formula; symmetry; theory; result
TaHf7; Im-3m; ML-DFT (r2SCAN); mean linear thermal expansion at 300 K 7 ppm/K
CaNiSe2; Pm; ML-r2SCAN+rVV10, quasi-harmonic to first order; mean linear thermal expansion at 300 K by r2SCAN 13 10⁻⁶/K
intermetallic Fe3Rh2; R-3m, #166; ML-r2SCAN, quasi-harmonic to first order; mean linear thermal expansion at 300 K by r2SCAN 10 10⁻⁶/K
intermetallic Au3In; P6_3/mmc, #194; ML-DFT (r2SCAN); mean linear thermal expansion at 300 K 20 ppm/K
intermetallic ThPd2Ir3; Cmmm, #65; ML-r2SCAN, quasi-harmonic to first order; mean linear thermal expansion at 300 K by r2SCAN 9 10⁻⁶/K
intermetallic AlHg; P6_3/mmc, #194; ML-r2SCAN, quasi-harmonic to first order; mean linear thermal expansion at 300 K by r2SCAN 21 10⁻⁶/K
intermetallic Ba3CaZn4Au8; Fmmm, #69; ML-DFT (r2SCAN); mean linear thermal expansion at 300 K 18 ppm/K
Ba2SnO4 (barium tin oxide); I4/mmm, #139; ML-r2SCAN, quasi-harmonic to first order; mean linear thermal expansion at 300 K by r2SCAN 10 10⁻⁶/K
intermetallic Pd2PtSn; F-43m, #216; ML-r2SCAN, quasi-harmonic to first order; mean linear thermal expansion at 300 K by r2SCAN 14 10⁻⁶/K
ScBiO3; P1; ML-DFT (r2SCAN); mean linear thermal expansion at 300 K 7 ppm/K
SnGe7S8; Fddd; ML-r2SCAN+rVV10; mean linear thermal expansion at 300 K 13 ppm/K
intermetallic V2Ni; Cmcm, #63; ML-r2SCAN, quasi-harmonic to first order; mean linear thermal expansion at 300 K by r2SCAN 9 10⁻⁶/K
Rb4Lu2Cd2Ge2Te2O17; Ima2, #46; ML-DFT (r2SCAN); mean linear thermal expansion at 300 K 8 ppm/K
intermetallic Fe3Sn; Fm-3m, #225; ML-r2SCAN, quasi-harmonic to first order; mean linear thermal expansion at 300 K by r2SCAN 18 10⁻⁶/K
antifluorite Na2O; -; ML-DFT (r2SCAN); mean linear thermal expansion at 300 K 25 ppm/K
V3InN2; I41/amd; ML-r2SCAN, quasi-harmonic to first order; mean linear thermal expansion at 300 K by r2SCAN 9 10⁻⁶/K
Ti8VGe2 (titanium vanadium germanide); C2/m, #12; ML-DFT (r2SCAN); mean linear thermal expansion at 300 K 9 ppm/K
HgGe2Bi2; I4_1/amd, #141; ML-r2SCAN, quasi-harmonic to first order; mean linear thermal expansion at 300 K by r2SCAN 9 10⁻⁶/K
Ga3AlP4; Pm; ML-r2SCAN, quasi-harmonic to first order; mean linear thermal expansion at 300 K by r2SCAN 5 10⁻⁶/K
intermetallic Cr3In; Pnma, #62; ML-r2SCAN, quasi-harmonic to first order; mean linear thermal expansion at 300 K by r2SCAN 16 10⁻⁶/K
intermetallic VAl12; P6_3/m, #176; ML-r2SCAN, quasi-harmonic to first order; mean linear thermal expansion at 300 K by r2SCAN 15 10⁻⁶/K
Sn2MoO6 (tin molybdenum oxide); P321, #150; ML-DFT (r2SCAN); mean linear thermal expansion at 300 K 5 ppm/K
intermetallic SrNi3Sn2; P6/mmm, #191; ML-r2SCAN+rVV10, quasi-harmonic to first order; mean linear thermal expansion at 300 K by r2SCAN 14 10⁻⁶/K
LaY2Sb2 (lanthanum yttrium antimonide); P-3m1, #164; ML-r2SCAN, quasi-harmonic to first order; mean linear thermal expansion at 300 K by r2SCAN 10 10⁻⁶/K